Machine-learning estimates, not calculations

{"formula": "β-Si3N4", "case": "nearest-neighbor pair of the silicon vacancy and tellurium on the nitrogen site", "xc": "surrogate HSE06", "remark": "shallow levels aren't counted", "transition level above valence band (0/-1) [eV]": 2.28}
{"formula": "2H-MoS2", "sg": "P63/mmc", "case": "V_S-Na_i pair", "xc": "ML-predicted HSE06", "remark": "shallow levels aren't counted", "position of the +1/0 level above the VBM [eV]": 0.34}